Task: estimate the ML-r2SCAN on a learned potential's paths result for vacancy-mediated Ga self-diffusion in Zr$_4$GeGa$_7$ (I2$_1$2$_1$2$_1$) (path: the easiest).
Answer: migration barrier E$_m$ 0.47 eV

Task: estimate the ML-r2SCAN+rVV10 result for ZnBeTe$_2$ (Pmc2$_1$) (calculated at 300 K).
Answer: k$_L$ (no isotope scattering) 19.1 W m⁻¹ K⁻¹

Task: estimate the ML-DFT-r2SCAN result for amorphous SiO2/HfO2 with an oxide layer of 75% Tl and 25% Mg (remark: a learned potential made the glass; this method failed a lab check; the HfO2 is largely crystalline).
Answer: change in threshold voltage -1.049 V

Q: What does ML-r2SCAN+rVV10 with HSE06 band edges give for trigonal Sc$_2$C (01$\bar{1}$1) on a cubic ZnS (100) substrate, lattice match 2 (remark: this method failed a lab check)?
A: The E$_c$ − E$_F$ at the interface is 1.18 eV.

Q: What does ML-DFT-HSE06 give for C$_{12}$F$_6$N$_4$O$_2$S (P$\bar{1}$)?
A: The predicted energy band gap is 2.31 eV.

Q: What does ML-r2SCAN+rVV10 with HSE06 band edges give for F-43m BP(110) on Pnma GdF3(111) (remark: 4f levels left out)?
A: The valence band discontinuity ΔE$_v$ (positive if higher in the film) is 5.47 eV.

Task: estimate the ML-DFT-r2SCAN result for a dilute V solute in elemental ruthenium (P6$_3$/mmc).
Answer: impurity solution energy relative to its pure element -0.66 eV

Q: What does ML-DFT-r2SCAN give for AgRuW3 (Pm-3n) (remark: without LO-TO splitting)?
A: The top zone-centre optical mode is 259 cm^-1.

Q: What does ML-DFT-r2SCAN give for Ba$_2$Ca(BO$_3$)$_2$ (C2/m)?
A: The G is 39.1 GPa.

Task: estimate the ML-DFT-r2SCAN result for Y$_3$Mg$_3$ZrAl$_2$ (P$\bar{6}$2m).
Answer: E$_{form}$ -0.22 eV/atom

Task: estimate the ML-DFT-HSE06 result for Sc$_4$Bi$_3$Te (Cmmm).
Answer: predicted energy band gap 0.00 eV

Q: What does ML-DFT-r2SCAN give for YCu$_2$Be$_2$Zr (I4/mmm)?
A: The E$_{form}$ is -0.13 eV/atom.